Machine-learning estimates, not calculations

wurtzite GaN, C on N's site next to interstitial F | ML-predicted HSE06 (remark: shallow levels aren't counted) | +2/0 level relative to the VBM: 0.92 eV